{"compound": "Ti₂IrZn", "space_group": "P4/mmm", "method": "ML-DFT (r2SCAN)", "plasma frequency [eV]": 3.94}